Crystal; Method; Remark; Electron Schottky barrier [eV]
Bi(0001) contact to single-layer ZrSe3; ML-r2SCAN+rVV10 with HSE06 band edges; this method failed a lab check; 0.4
Rh(100) contact to single-layer Bi2Te3; ML-r2SCAN+rVV10 with HSE06 band edges; this method failed a lab check; -0.5
Ru(10-10) contact to single-layer InSe; ML-r2SCAN+rVV10 with HSE06 band edges; this method failed a lab check; 1.0
As(01-12) contact to single-layer HfS2; ML-r2SCAN+rVV10 with HSE06 band edges; this method failed a lab check; 0.3
monolayer phosphorene on NiTe2; ML-r2SCAN+rVV10 with HSE06 band edges; this method failed a lab check; 0.7
Pt3Sn(111) contact to single-layer Bi2Se3; ML-r2SCAN+rVV10 with HSE06 band edges; this method failed a lab check; -0.5
NiSi2(111) contact to single-layer h-BN; ML-r2SCAN+rVV10 with HSE06 band edges; this method failed a lab check; 3.2
Bi(0001) contact to single-layer GeSe; ML-r2SCAN+rVV10 with HSE06 band edges; this method failed a lab check; 1.0